ML estimates for real and hypothetical materials

We ran ML-DFT-HSE06 on a S antisite on the Zn site (S_Zn) in Zn₄Te₃S in Pmn2₁ (remark: further charges may be stable) and found that its (+/0) thermodynamic transition level above the valence band edge is 0.18 eV.
We ran ML-DFT-r2SCAN on PtZnTi₂ in P4/mmm and found that its shear modulus μ is 67 GPa.
When Nd₂Mg₂Si₃As₃Pd₂ in F222 is calculated with ML-DFT-r2SCAN, the shear modulus μ is 43.6 GPa.
We ran ML-PBEsol+U on Fe₈Co₃ZnO₁₆ in R3m and found that its static k value is 16.3.
We ran ML-HSE06 on a learned potential's paths on Ca vacancy hopping in ZrCa₆O₈ in Fm-3m (ion charge: 2, path: the easiest) and found that its migration barrier Em is 1.10 eV.
When C₂₄H₄₈N₂O₂ in P-1 is calculated with ML-r2SCAN+rVV10, the predicted Eg is 4.43 eV.
When the (103) face of PdFe₄B₄ in Immm is calculated with ML-RPBE, the H adsorption energy (RPBE) is -0.30 eV.
When a-Ca₁₁.₈La₁₁.₄Ti₈.₄Ta₆.₅O₆₁.₉ is calculated with ML-DFT-r2SCAN (remark: a learned potential made the glass), the low-frequency dielectric constant is 20.1.